Pnma MoO3(100) deposited on Pnma Ca2GeO4(010) was studied in ML-r²SCAN+rVV10 (remark: this method failed a lab check), where its work of separation equals 0.46 J/m². Pm-3m Pd3Sn(100) deposited on Fm-3m Cu(111), fit 3 was studied in ML-r²SCAN+rVV10 (remark: this method failed a lab check), where its work of separation equals 3.40 J/m². R-3m RbHoO2(0001) deposited on Cmcm CaAg(010) was studied in ML-r²SCAN+rVV10 (remark: this method failed a lab check), where its work of separation equals 0.20 J/m². Within ML-r²SCAN+rVV10, Cmcm ZrGe2(010) deposited on I-43m Ca4Al6O13(100) (remark: this method failed a lab check) is found to have a work of separation of 1.09 J/m². Pnma SnSe(100) deposited on Fm-3m Rb2O(110), fit 2 was studied in ML-r²SCAN+rVV10 (remark: this method failed a lab check), where its work of separation equals 0.81 J/m². Within ML-r²SCAN+rVV10, Fd-3m C(110) deposited on Fd-3m La2Zr2O7(110) (remark: this method failed a lab check) is found to have a work of separation of 0.93 J/m². P63mc PbI2(0001) on Fm-3m SrCl2(111) was studied in ML-r²SCAN+rVV10 (remark: this method failed a lab check), where its work of separation equals 0.17 J/m². Within ML-r²SCAN+rVV10, P4/nmm SrHBr(001) deposited on F-43m GaSb(110) (remark: this method failed a lab check) is found to have a work of separation of 0.20 J/m². Within ML-r²SCAN+rVV10, P63mc MoN(10-10) deposited on Cmc21 Sr2Nb2O7(010) (remark: this method failed a lab check) is found to have a work of separation of 1.35 J/m². Cmcm Y3Ge4(001) deposited on Pnma TiSi(210) was studied in ML-r²SCAN+rVV10 (remark: this method failed a lab check), where its work of separation equals 1.94 J/m². Within ML-r²SCAN+rVV10, I4/mcm KN3(101) on F-43m TlP(110) (remark: this method failed a lab check) is found to have a work of separation of 0.36 J/m². Within ML-r²SCAN+rVV10, P-4m2 CdZnTe2(100) [zincblende (110)] deposited on Fm-3m MgS(100) (remark: this method failed a lab check) is found to have a work of separation of 0.22 J/m². Fm-3m CaF2(110) on P4/mcc NbTe4(100) was studied in ML-r²SCAN+rVV10 (remark: this method failed a lab check), where its work of separation equals 0.25 J/m². P-6m2 NbN(10-10) deposited on Pnma CsPbBr3(010) was studied in ML-r²SCAN+rVV10 (remark: this method failed a lab check), where its work of separation equals 0.40 J/m². Fm-3m CoSi2(111) deposited on Cmc21 Bi2SiO5(100) was studied in ML-r²SCAN+rVV10 (remark: this method failed a lab check), where its work of separation equals 2.21 J/m². Fd-3m ScNi2(110) deposited on F-43m TiNiSn(110) was studied in ML-r²SCAN+rVV10 (remark: this method failed a lab check), where its work of separation equals 3.72 J/m². Fm-3m Co2MnGa(100) deposited on Pnnm CuSe2(010) was studied in ML-r²SCAN+rVV10 (remark: this method failed a lab check), where its work of separation equals 3.01 J/m². Within ML-r²SCAN+rVV10, P63/mmc InSe(0001) deposited on P63/mmc WSe2(0001), fit 2 (remark: this method failed a lab check) is found to have a work of separation of 0.26 J/m². Within ML-r²SCAN+rVV10, Im-3m Ta(100) deposited on Pa-3 MgSe2(100) (remark: this method failed a lab check) is found to have a work of separation of 3.59 J/m². Pnma SrNbO3(010) deposited on Im-3m Na(100), fit 3 was studied in ML-r²SCAN+rVV10 (remark: this method failed a lab check), where its work of separation equals 1.03 J/m². Pnma Pt2Ge3(100) deposited on Fm-3m HfO2(111) was studied in ML-r²SCAN+rVV10 (remark: this method failed a lab check), where its work of separation equals 0.97 J/m². Within ML-r²SCAN+rVV10, Fd-3m MgAl2O4(100) deposited on Pm-3m Ca3PN(100) (remark: this method failed a lab check) is found to have a work of separation of 2.36 J/m². I41/amd YSi2(101) on Pnma SrCO3(001) was studied in ML-r²SCAN+rVV10 (remark: this method failed a lab check), where its work of separation equals 0.72 J/m². Within ML-r²SCAN+rVV10, P21/m HfS3(001) deposited on P42/mnm MnF2(100) (remark: this method failed a lab check) is found to have a work of separation of 0.23 J/m².